Rough figures, taken from calculations and perturbed at random

| Crystal | System | Method | Remark | E_bind for (In_Hf–Cu_i)^-2 from In_Hf^-1 + Cu_i^-1 (positive if bound) [eV] |
|---|---|---|---|---|
| m-HfO2 | In substituting for Hf adjacent to Cu in an interstitial position | approximate HSE06 | the host may rearrange around In_Hf–Cu_i(-2) | -0.12 |